monoclinic gold aluminum phosphide AuAlP [#12] by ML-r²SCAN+rVV10 (remark: without LO-TO splitting) => highest zone-center phonon 451 cm-1
monoclinic Pb2(SeO3)2(SeO4) [#15] by ML-r2SCAN meta-GGA (remark: without LO-TO splitting) => highest zone-center phonon 877 cm-1